Estimates, from a fitted model

# ML-estimated work function [electron volts]; ML-estimated formation enthalpy per atom [eV per atom]; ML-estimated melting point [K]
SbSe2 | 5.14 -0.21 831
bismuth selenochloride | 5.16 -0.67 804
Si0.85Sn0.15 | 4.90 0.01 1290
Zn2Sb6Sn3P4 | 4.72 -0.10 761
Ge3La | 3.84 -0.58 1374
ScB6 | 5.21 -0.41 2430
N0.8As0.2 | 5.39 0.70 404
YSi6 | 4.45 -0.17 1211
Sn2KO4 | 3.94 -1.9 1617
B5Fe4Sn5H4O17N | 4.44 -1.7 1076
Ce2NiI3 | 3.47 -1.3 1173
V2Ge3 (P21/m, #11) | 4.60 -0.22 1382
TlBiSb2S7 | 5.06 -0.27 844
Cs2SI6 | 4.84 -0.74 738
CeS3 | 4.25 -1.6 1493
CsFe2P2 | 1.55 -0.57 1460
Zn4Be6Li16Si3Ge6 | 2.73 -0.31 1141
Li5Si3 | 3.04 -0.24 1097
BaNi (P63/mmc, #194) | 2.31 -0.05 1009
Cs2SeI6 | 5.05 -0.77 714
TeS3 | 5.10 0.00 527
La3Ir | 2.78 -0.51 1214
ordered Ba1.25Sr0.75C | 2.07 -0.05 1177
AuOs2As2 | 5.06 -0.02 1504